# Output of a DFT surrogate for materials that may not exist

[ML-r2SCAN] Ca5Tb2 (Cmcm, #63): cohesive energy = 2.56 eV/atom
[ML-r2SCAN] Ba12SrCaMg2 (Amm2): cohesive energy = 1.99 eV/atom
[ML-r2SCAN+rVV10] MnTe2 (P4/nmm, #129): cohesive energy = 3.13 eV/atom
[ML-r2SCAN] Bi3MgBa (I4mm, #107): cohesive energy = 2.66 eV/atom